Compound  Space group  Functional  Remark  Top optical phonon [cm-1]
Sr3V2Ag4As2  Immm  ML-DFT-r2SCAN  without LO-TO splitting  248
RaMnF4  Cmc21  ML-PBEsol+U  without LO-TO splitting  430
F6MnZn  R-3  ML-r²SCAN+U  without LO-TO splitting  649
Ba2O9Rb2Si3  Pc  ML-DFT-r2SCAN  without LO-TO splitting  1050
BrO2Sb  C2/c  ML-DFT-r2SCAN  without LO-TO splitting  753
AcO8P2Sc  I-4m2  ML-DFT-r2SCAN  without LO-TO splitting  1070
Bi2CuNb2O9  Cmc2_1  ML-DFT-r2SCAN  without LO-TO splitting  882
ErGe3Ni  Cmmm  ML-DFT-r2SCAN  without LO-TO splitting  323